Approximate values from a learned model for possibly hypothetical materials.

Q: What does ML-hybrid DFT (HSE06) give for Te on Br's site in WI2Br2 (Immm) (remark: further charges may be stable)?
A: The acceptor level (0/−) above E_v is 1.00 eV.

Task: estimate the ML-hybrid DFT (HSE06) result for tin substituting for indium in AlInS3 (Cmc21) (remark: further charges may be stable).
Answer: acceptor level (0/−) above E_v 2.21 eV

Q: What does ML-DFT (r2SCAN) give for Mo2Ba3N6 (Imm2)?
A: The static ε_r is 18.4.

Q: What does ML-r2SCAN+rVV10 with HSE06 band edges give for Pmc21 AlGaN2(010) [wurtzite (10-10)] on F-43m GaAs(110)?
A: The band offset VBM(AlGaN2) − VBM(GaAs) is -1.99 eV.

Q: What does ML-r2SCAN+rVV10 with HSE06 band edges give for the orthorhombic PtGe2(010)/cubic CuI(110) interface (remark: this method failed a lab check)?
A: The E_c − E_F at the interface is 1.81 eV.

Task: estimate the ML-r2SCAN+rVV10 with HSE06 band edges result for an interstitial hydrogen atom in AuCl (I41/amd) (remark: further charges may be stable).
Answer: donor level (+/0) above E_v 0.75 eV

Q: What does ML-r2SCAN+rVV10 give for amorphous W10.2Hf9.4Nb8.8O71.6 (remark: a learned potential made the glass)?
A: The mass density (ρ) is 5.85 g/cm3.

Q: What does ML-DFT (r2SCAN) give for crystalline SbPt on amorphous Al2O3 (remark: a learned potential made the glass)?
A: The W_sep (unrelaxed) is 0.31 J/m^2.